Throughout this document, values are a machine-learned model's estimates of what the named functional would produce, not calculations or measurements. Some random noise has been added.

What does ML-r2SCAN meta-GGA give for the bulk-to-interface segregation energy of an interstitial ruthenium atom at the interface between AuGa and SiGe(110) (remark: an idealized interface)? -2.0 eV.
Modelling the Au<sub>i</sub>–Y<sub>Ge</sub> center in zinc blende Si<sub>0.5</sub>Ge<sub>0.5</sub> (atomically ordered alloy) with ML-HSE06 hybrid DFT, one finds that the binding energy of the complex for neutral pair from neutral constituents (energy released on pairing) is 2.93 eV.
In this work, the dopant segregation energy (positive if the dopant prefers the semiconductor interior to every interface site) for substitutional tin at the plane of contact between Mo3Ga (relaxed from COD 4003990) and Si(111) (remark: an idealized interface) at the ML-r2SCAN meta-GGA level is -0.32 eV.
Note that the ML-HSE06 hybrid DFT full dissociation energy (cost of separating the cluster into a vacancy and individual dopants, all neutral) for the vacancy-dopant cluster Sn2SiV in diamond-cubic germanium (Fd-3m) is 1.15 eV.
In ML-r2SCAN meta-GGA, the interfacial work of separation (both surfaces relaxed, impurity retained by the one that binds it more strongly) associated with a layer of Ni(111) on a substrate of TaN(001) (rock salt type) with 9.4e14 oxygen atoms per square centimetre sandwiched between them (remark: not checked against measurements) is 1.27 J m⁻².
For the P–Nb complex (P<sub>N</sub>–Nb<sub>Si</sub>) in β-trisilicon tetranitride, the binding energy (positive means attraction) for neutral pair from neutral constituents expected from ML-HSE06 hybrid DFT is 0.1 eV.
The entry for the niobium interstitial trapped by a vacant site bordered by two S in substitutional positions in diamond cubic Si (Fd-3m, no. 227) records the ML-HSE06 hybrid DFT interstitial trapping energy (energy before capture minus energy after, neutral charge states throughout) as 1.7 eV.
The predicted pair binding energy (neutral defects, > 0 is attractive) for O_i–C_Ge in zinc-blende Si0.5Ge0.5 (alloy with ordered site occupancy), using ML-HSE06 hybrid DFT, is 0.8 eV.
In this work, the complex binding energy (neutral pair from neutral constituents, positive = bound) for the Cu_Si–W_i complex in zinc-blende Si0.5Ge0.5 (ordered arrangement of the alloy atoms) at the ML-HSE06 hybrid DFT level is 1.4 eV.
For the best-site segregation energy (interface minus semiconductor interior) for the hafnium interstitial at the SiGe(110) face beneath a layer of NbGe2 (remark: an idealized interface), the ML-r2SCAN meta-GGA value is -3.08 eV.
Checked the ML-HSE06 hybrid DFT interstitial trapping energy for the defect in diamond cubic Si made by adding niobium at an interstitial site to the vacancy-dopant cluster TeV (remark: all defects neutral) and got 3.0 eV.
With the ML-HSE06 hybrid DFT functional, the binding energy (positive if they attract) (between neutral defects) for a Ti–Nb defect pair (Ti_C–Nb_C) in C (Fd-3m) works out to about 1.8 eV.
For reference, the ML-HSE06 hybrid DFT binding energy E_b (> 0 is attractive) for neutral defects for Ga on Si's site next to interstitial Cr in zinc-blende SiGe (F-43m, an ordered alloy) is about 1.53 eV.
As for a silicon vacancy defect adjacent to selenium replacing germanium in zinc-blende Si₀.₅Ge₀.₅ (F4̄3m, No. 216, ordered alloy phase), the binding energy (neutral pair from neutral constituents, positive means attraction) with ML-HSE06 hybrid DFT comes out at 2.5 eV.
According to ML-HSE06 hybrid DFT, the association energy (isolated defects minus complex) for neutral defects for the silver–manganese complex (Ag_Zn–Mn_Zn) in B4 zinc(II) oxide equals about 2.96 eV.
Method: ML-HSE06 hybrid DFT; property: binding energy (positive if they attract) (between neutral defects); structure: the O–F complex (O(i)–F(i)) in diamond-cubic Ge; value: 1.1 eV.
